Approximate values from a learned model for real and hypothetical materials (not simulated directly):

With ML-r2SCAN+rVV10, we obtain for Rb3AuTe2 [R-3c] a cohesive energy per atom with spin-orbit coupling (SOC) of 2.74 eV/atom.